Surrogate-model predictions

Ti-ended Ti₂SC (0001) with a niobium (110) overlayer
functional: ML-estimated r2SCAN+rVV10
remark: this method has passed no lab check, and failed one on pairs that react
work of separation: 4.22 J/m²

P63/mmc NiAs(10-10) on F-43m ZnTe(110)
functional: ML-estimated r2SCAN+rVV10
remark: this method failed a lab check: work of separation
work of separation: 0.52 J/m²